A fitted model's guesses for possibly hypothetical materials

We ran ML-r2SCAN+rVV10 with HSE06 band edges on Fm-3m CdF2(110) on Pmna PdP2O6(010) and found that its E$_{v}$(film) - E$_{v}$(substrate) is -0.3 eV. When the cubic lithium fluoride (100)/rhombohedral alumina(0001) heterojunction is calculated with ML-r2SCAN+rVV10 with HSE06 band edges, the E$_{v}$(film) - E$_{v}$(substrate) is -2.5 eV. When the cubic strontium oxide (100)/orthorhombic iron diselenide (010) heterojunction, lattice match 2 is calculated with ML-r2SCAN+rVV10 with HSE06 band edges, the E$_{v}$(film) - E$_{v}$(substrate) is -0.1 eV. We ran ML-r2SCAN+rVV10 with HSE06 band edges on the tetragonal CuBSe$_{2}$(110)/orthorhombic potassium cuprate(III) (010) heterojunction and found that its E$_{v}$(film) - E$_{v}$(substrate) is -0.3 eV.